| Crystal | Space group | Functional | Result |
|---|---|---|---|
| Ac3AsSe3 | R3c, #161 | ML-r²SCAN shifted to the HSE06 gap | onset of direct absorption at 10 per μm 2.55 eV |
| Na2Si(OH)6 | P-3 | ML-r²SCAN+rVV10 | highest phonon frequency 3768 cm-1 |